ML estimates for known or invented materials (not first-principles results):

According to ML-r2SCAN on a learned potential's paths, Si migration by the vacancy mechanism in Sc3Si [Pm-3m] (path: the easiest) has a diffusion barrier of 1.97 eV.

At the ML-r2SCAN on a learned potential's paths level, strontium diffusion via vacancies in Zn<sub>3</sub>RhSr [P4/nmm, No. 129] (path: the easiest) shows a diffusion barrier of 1.08 eV.